formula, system, theory, remark, result
melilite-type Ba2Ge2O7Zn, N atom occupying an O lattice site, ML-DFT-HSE06, further charges may be stable, transition level ε(-/0) measured from the VBM 2.18 eV
"(P,Pb)O_x-inserted amorphous SiO2/HfO2 (inserted cations: 75% P, 25% Pb)", -, ML-DFT-r2SCAN, a learned potential made the glass; this method failed a lab check; the HfO2 is largely crystalline, ΔV_th -0.700 V